Surrogate-model predictions

surrogate r2SCAN+rVV10 predicts that V(110) on a Co-terminated FeSi-type CoSi(111) substrate (remark: this method has passed no lab check, and failed one on pairs that react) has an interfacial cleavage energy of 4.68 J m-2.
surrogate r2SCAN+rVV10 gives P-6m2 ZrTe(10-10) on Fm-3m SnTe(110) (remark: this method failed a lab check: work of separation) a work of separation (WoS) of 0.39 J m-2.
surrogate r2SCAN+rVV10 gives V3S(100)/cubic SrZrO3(100) (remark: this method failed a lab check: work of separation) a work of separation (WoS) of 2.07 J m-2.
surrogate r2SCAN+rVV10 predicts that FeNi3(111)/Pt2B(10-10) has a work of separation (WoS) of 3.99 J m-2.
surrogate r2SCAN+rVV10 gives Ni(001) on ZrO2(001) (tetragonal zirconia structure) (remark: this method failed a lab check: a work of adhesion's change between two substrates) an interfacial cleavage energy of 1.71 J m-2.
surrogate r2SCAN+rVV10 predicts that Co2MnSn(110)/CoAl(110) has a work of separation (WoS) of 3.91 J m-2.
surrogate r2SCAN+rVV10 predicts that Ir3Si4(100)/TaO2(100) has a work of separation (WoS) of 1.67 J m-2.
surrogate r2SCAN+rVV10 predicts that Ti5Si4(100)/BeS(111)A (remark: this method failed a lab check: work of separation) has a work of separation (WoS) of 1.85 J m-2.
surrogate r2SCAN+rVV10 gives WSe2(0001)/LaSeF(10-12) a work of separation (WoS) of 0.39 J m-2.
surrogate r2SCAN+rVV10 gives Mo3B2(110)/TiB2(10-11) a work of separation (WoS) of 5.9 J m-2.
surrogate r2SCAN+rVV10 gives In(001)/NiSi(011) a work of separation (WoS) of 1.71 J m-2.
surrogate r2SCAN+rVV10 gives Sc2C(01-11)/Te2SO7(010) (remark: this method failed a lab check: work of separation) a work of separation (WoS) of 1.35 J m-2.
surrogate r2SCAN+rVV10 predicts that KLaTe2(0001)/MgPdF6(0001) has a work of separation (WoS) of 1.03 J m-2.
surrogate r2SCAN+rVV10 gives HfTe5(010)/Ir(111) a work of separation (WoS) of 1.27 J m-2.
surrogate r2SCAN+rVV10 gives PtO2(010)/BaHBr(001) a work of separation (WoS) of 0.95 J m-2.
surrogate r2SCAN+rVV10 predicts that P4132 Ta3Al2C(100) on P4/mmm K2PtCl4(001) (remark: this method failed a lab check: work of separation) has a work of separation (WoS) of 1.8 J m-2.